Surrogate-model predictions

{"compound": "NbGa3(101) [I4/mmm] deposited on MoSe2(0001) [P6_3/mmc]", "method": "ML-estimated r2SCAN+rVV10", "remark": "this method failed a lab check: work of separation", "work of separation W_sep [J/m2]": 0.52}
{"compound": "P4/mbm Hf3Si2(110) on R-3c Ba3W2O9(01-12)", "method": "ML-estimated r2SCAN+rVV10", "remark": "this method failed a lab check: work of separation", "work of separation W_sep [J/m2]": 1.99}
{"compound": "NaNO3(10-11) [R-3c] deposited on BiTaO4(010) [Pnna]", "method": "ML-estimated r2SCAN+rVV10", "work of separation W_sep [J/m2]": 0.45}
{"compound": "AuSn4(110) [Ccce] deposited on Ba3In2O6(001) [I4/mmm]", "method": "ML-estimated r2SCAN+rVV10", "remark": "this method failed a lab check: work of separation", "work of separation W_sep [J/m2]": 0.91}
{"compound": "Ti2GaC(0001) [P6_3/mmc] deposited on GaS(0001) [P6_3/mmc]", "method": "ML-estimated r2SCAN+rVV10", "remark": "this method failed a lab check: work of separation", "work of separation W_sep [J/m2]": 1.93}
{"compound": "MnF2(100) [P4_2/mnm] deposited on Ca2SiO4(110) [Pnma]", "method": "ML-estimated r2SCAN+rVV10", "work of separation W_sep [J/m2]": 0.74}
{"compound": "Ti2AlC(0001) [P6_3/mmc] deposited on CaZn2As2(0001) [P-3m1]", "method": "ML-estimated r2SCAN+rVV10", "remark": "this method failed a lab check: work of separation", "work of separation W_sep [J/m2]": 2.85}
{"compound": "V(100) [Im-3m] deposited on Ag2F(01-11) [P-3m1]", "method": "ML-estimated r2SCAN+rVV10", "work of separation W_sep [J/m2]": 3.12}